Neural-network predictions

an ML model of a dielectric-dependent hybrid + SOC gives Pb0.5Sr0.5TiO3/PbTiO3 on PbSnO3(001) (remark: this method failed a lab check) a conduction band offset of PbTiO3 with respect to Sr0.5Pb0.5TiO3 of -0.1 eV.
an ML model of a dielectric-dependent hybrid + SOC predicts that Ba0.5Ca0.5SnO3/YIn0.5Lu0.5O3 on SrZr0.75Ti0.25O3(001) (remark: this method failed a lab check) has a conduction band offset of YIn0.5Lu0.5O3 with respect to Ba0.5Ca0.5SnO3 of 2.8 eV.
an ML model of a dielectric-dependent hybrid + SOC predicts that PbZr0.25Sn0.75O3/LaInO3 on PbHfO3(001) (remark: this method failed a lab check) has a conduction band offset of LaInO3 with respect to PbZr0.25Sn0.75O3 of 0.8 eV.
an ML model of a dielectric-dependent hybrid + SOC gives AgNbO3/BiAl0.25Sc0.75O3 on K0.5Ag0.5TaO3(001) (remark: this method failed a lab check) a conduction band offset of BiAl0.25Sc0.75O3 with respect to AgNbO3 of 1.2 eV.
an ML model of a dielectric-dependent hybrid + SOC gives β-Ga1.5Al0.5O3/β-Al1.25In0.25Ga0.5O3 on β-Al1.5Ga0.5O3(−201) (remark: this method failed a lab check) a conduction band offset of β-Al1.25In0.25Ga0.5O3 with respect to β-Al0.5Ga1.5O3 of 0.4 eV.
an ML model of a dielectric-dependent hybrid + SOC predicts that CaZrO3/Ag0.5K0.5TaO3 on SrTiO3(001) (remark: this method failed a lab check) has a conduction band offset of K0.5Ag0.5TaO3 with respect to CaZrO3 of -2.1 eV.
an ML model of a dielectric-dependent hybrid + SOC predicts that β-AlGa0.5In0.5O3/β-Ga1.75In0.25O3 on β-Al0.25Ga1.75O3(−201) (remark: this method failed a lab check) has a conduction band offset of β-In0.25Ga1.75O3 with respect to β-AlIn0.5Ga0.5O3 of -0.3 eV.
an ML model of a dielectric-dependent hybrid + SOC predicts that KSb0.5Ta0.5O3/PbSn0.75Zr0.25O3 on CaZrO3(001) (remark: this method failed a lab check) has a conduction band offset of PbZr0.25Sn0.75O3 with respect to KTa0.5Sb0.5O3 of -0.4 eV.
an ML model of a dielectric-dependent hybrid + SOC predicts that β-In0.5Al1.5O3/β-Ga1.25Al0.75O3 on β-Al1.25In0.5Ga0.25O3(001) (remark: this method failed a lab check) has a conduction band offset of β-Al0.75Ga1.25O3 with respect to β-Al1.5In0.5O3 of -0.2 eV.
an ML model of a dielectric-dependent hybrid + SOC predicts that PbTiO3/La0.5Y0.5Sc0.75In0.25O3 on KSbO3(001) (remark: this method failed a lab check) has a conduction band offset of La0.5Y0.5Sc0.75In0.25O3 with respect to PbTiO3 of 2.9 eV.
an ML model of a dielectric-dependent hybrid + SOC gives SrSnO3/Ba0.5Sr0.5Hf0.25Sn0.75O3 on Ba0.5Ca0.5HfO3(001) (remark: this method failed a lab check) a conduction band offset of Ba0.5Sr0.5Hf0.25Sn0.75O3 with respect to SrSnO3 of 0.9 eV.
an ML model of a dielectric-dependent hybrid + SOC predicts that β-Al0.75In0.5Ga0.75O3/β-AlGaO3 on β-Al0.5Ga1.5O3(001) (remark: this method failed a lab check) has a conduction band offset of β-AlGaO3 with respect to β-Al0.75In0.5Ga0.75O3 of 0.9 eV.
an ML model of a dielectric-dependent hybrid + SOC gives Y0.5La0.5LuO3/LaScO3 on LaInO3(001) (remark: this method failed a lab check) a conduction band offset of LaScO3 with respect to La0.5Y0.5LuO3 of -0.8 eV.
an ML model of a dielectric-dependent hybrid + SOC gives β-AlGa0.75In0.25O3/β-Ga2O3 on β-Al1.25In0.25Ga0.5O3(010) (remark: this method failed a lab check) a conduction band offset of β-Ga2O3 with respect to β-AlIn0.25Ga0.75O3 of -0.6 eV.
an ML model of a dielectric-dependent hybrid + SOC predicts that β-Al0.5In0.25Ga1.25O3/β-Al1.25In0.25Ga0.5O3 on β-Al0.75In0.5Ga0.75O3(001) (remark: this method failed a lab check) has a conduction band offset of β-Al1.25In0.25Ga0.5O3 with respect to β-Al0.5In0.25Ga1.25O3 of 0.4 eV.
an ML model of a dielectric-dependent hybrid + SOC predicts that β-YGaO3/β-Ga2O3 on β-Al1.25In0.5Ga0.25O3(010) (remark: this method failed a lab check) has a conduction band offset of β-Ga2O3 with respect to β-YGaO3 of -1.2 eV.
an ML model of a dielectric-dependent hybrid + SOC gives β-Al1.25Ga0.75O3/β-Al0.5In0.25Ga1.25O3 on β-Ga2O3(001) (remark: this method failed a lab check) a conduction band offset of β-Al0.5In0.25Ga1.25O3 with respect to β-Al1.25Ga0.75O3 of -0.9 eV.
an ML model of a dielectric-dependent hybrid + SOC predicts that NaNbO3/SrGeO3 on CaZr0.75Ti0.25O3(001) (remark: this method failed a lab check) has a conduction band offset of SrGeO3 with respect to NaNbO3 of -0.9 eV.
an ML model of a dielectric-dependent hybrid + SOC gives KTaO3/La0.5Bi0.5Al0.5Ga0.5O3 on PbZr0.25Sn0.75O3(001) (remark: this method failed a lab check) a conduction band offset of La0.5Bi0.5Al0.5Ga0.5O3 with respect to KTaO3 of 0.6 eV.
an ML model of a dielectric-dependent hybrid + SOC predicts that K0.5Na0.5TaO3/YSc0.25In0.75O3 on SrTiO3(001) (remark: this method failed a lab check) has a conduction band offset of YSc0.25In0.75O3 with respect to K0.5Na0.5TaO3 of 1.9 eV.
an ML model of a dielectric-dependent hybrid + SOC gives β-Al0.75In0.5Ga0.75O3/β-Ga2O3 on β-Al0.5In0.5GaO3(001) (remark: this method failed a lab check) a conduction band offset of β-Ga2O3 with respect to β-Al0.75In0.5Ga0.75O3 of -0.2 eV.
an ML model of a dielectric-dependent hybrid + SOC predicts that KTaO3/NaSbO3 on Ba0.5Ca0.5Hf0.75Ge0.25O3(001) (remark: this method failed a lab check) has a conduction band offset of NaSbO3 with respect to KTaO3 of -1.3 eV.
an ML model of a dielectric-dependent hybrid + SOC predicts that β-Al0.75In0.5Ga0.75O3/β-Al0.25In0.5Ga1.25O3 on β-AlGaO3(−201) (remark: this method failed a lab check) has a conduction band offset of β-Al0.25In0.5Ga1.25O3 with respect to β-Al0.75In0.5Ga0.75O3 of -0.2 eV.
an ML model of a dielectric-dependent hybrid + SOC predicts that AgNbO3/PbSnO3 on LaAlO3(001) (remark: this method failed a lab check) has a conduction band offset of PbSnO3 with respect to AgNbO3 of 0.8 eV.